# Values estimated by a neural network for known or invented materials (not calculations)

We ran ML-r2SCAN+rVV10 on RbIn3Te5 (R32) and found that its ΔH_f is -0.61 eV/atom.